Machine-learning estimates for real and hypothetical materials.

ML-r²SCAN+rVV10 run on C3H3InO6 (indium formate) (P6_3), temperature: 300 finished: isotope-pure κph at T = 300 K, averaged over directions (BTE, r2SCAN) = 1.45 W m⁻¹ K⁻¹
ML-r2SCAN run on RhTaO4 (P2_1/c), at 300 K finished: lattice thermal conductivity κl in the absence of isotopic disorder = 14.1 W m⁻¹ K⁻¹
ML-r2SCAN run on W2Si3O12 (P1), at 300 K finished: lattice thermal conductivity κl in the absence of isotopic disorder = 2.88 W m⁻¹ K⁻¹
ML-r²SCAN+U run on La2CoScO6 (R-3), at 300 K finished: lattice thermal conductivity κl in the absence of isotopic disorder = 3.21 W m⁻¹ K⁻¹
ML-r²SCAN+rVV10 run on Sr2InPoSbTe4 (P1) finished: isotope-pure κph at T = 300 K, averaged over directions (BTE, r2SCAN) = 0.63 W m⁻¹ K⁻¹
ML-r²SCAN+rVV10 run on YAuTe2 (P2/m) finished: isotope-pure κph at T = 300 K, averaged over directions (BTE, r2SCAN) = 0.86 W m⁻¹ K⁻¹
ML-r2SCAN run on SrNbAsO6 (P-4), at 300 K finished: lattice thermal conductivity κl in the absence of isotopic disorder = 3.5 W m⁻¹ K⁻¹
ML-r²SCAN+rVV10 run on Nb2RuS6 (Cm), at 300 K finished: lattice thermal conductivity κl in the absence of isotopic disorder = 32.2 W m⁻¹ K⁻¹
ML-r2SCAN run on SrCaHf2Ge2O10 (P2_1) finished: isotope-pure κph at T = 300 K, averaged over directions (BTE, r2SCAN) = 2.14 W m⁻¹ K⁻¹
ML-r2SCAN run on PrMg2NbN4 (P3_121), temperature: 300 finished: isotope-pure κph at T = 300 K, averaged over directions (BTE, r2SCAN) = 3.14 W m⁻¹ K⁻¹
ML-r2SCAN run on MgCdS2 (Cc) finished: isotope-pure κph at T = 300 K, averaged over directions (BTE, r2SCAN) = 7.4 W m⁻¹ K⁻¹
ML-r²SCAN+rVV10 run on HgZn3Se4 (I-42m) finished: isotope-pure κph at T = 300 K, averaged over directions (BTE, r2SCAN) = 2.70 W m⁻¹ K⁻¹